ML estimates:

Calculations on rhombohedral AsHf4La3O14 [R-3m] with ML-HSE06 yield a high-frequency dielectric constant ε_∞ of 4.45.
Calculations on Ge/Si site exchange in triclinic GeSi7Zr8 [P-1] (charge: 0) with ML-r²SCAN yield a defect formation energy E_form of a closely spaced antisite pair of 0.02 eV.
With ML-r2SCAN+rVV10, we obtain for amorphous Ge41Te36Ga23 (remark: a learned potential made the glass) a density (d) of 5.39 g/cm³.
With ML-r2SCAN+rVV10, we obtain for the (100) surface of CuTiO3 [Pna21] an E_surf of 1.36 J/m².